ML estimates for known or invented materials (not first-principles results).

ML-r2SCAN+rVV10 and HSE06 predicts that Tl2FeCl4 (space group No. 4) has a static dielectric constant of 12.5.
ML-r2SCAN and r2SCAN+rVV10 gives NaCa2Br5 (space group No. 63) a static dielectric constant of 5.48.
ML-r2SCAN and r2SCAN+rVV10 predicts that BaAg2SnSe4 (space group No. 23) has a static dielectric constant of 12.6.
ML-r2SCANh gives Nd2O2(O2) (space group No. 12) a static dielectric constant of 12.7.
ML-r²SCAN gives CaNbF6 (space group P-1) a static dielectric constant of 5.72.
ML-r²SCAN predicts that Mg5Ga6O14 (space group No. 36) has a static dielectric constant of 8.6.
ML-r2SCAN+U and HSE06 predicts that SrCaCrTaO6 (space group Pc) has a static dielectric constant of 20.9.
ML-r²SCAN predicts that C12H8O2N4 (space group No. 12) has a static dielectric constant of 4.09.
ML-r2SCAN and r2SCAN+rVV10 gives BaAg2SiO2S2 (space group No. 149) a static dielectric constant of 11.1.
ML-r²SCAN gives Si4Ge2C5N10 (space group Ama2) a static dielectric constant of 5.95.
ML-r2SCAN and r2SCAN+rVV10 predicts that LiAlCl4 (space group No. 33) has a static dielectric constant of 4.76.
ML-r2SCAN and r2SCAN+rVV10 predicts that Ra2PrInSe5 (space group No. 36) has a static dielectric constant of 13.6.
ML-r²SCAN predicts that NaLiS (space group No. 129) has a static dielectric constant of 8.8.
ML-HSE gives CaLa2S4 (space group I-42d) a static dielectric constant of 20.9.
ML-r²SCAN gives malayaite (CaSnSiO5) a static dielectric constant of 15.0.
ML-r2SCAN and r2SCAN+rVV10 predicts that WTeN4 (space group I4) has a static dielectric constant of 22.2.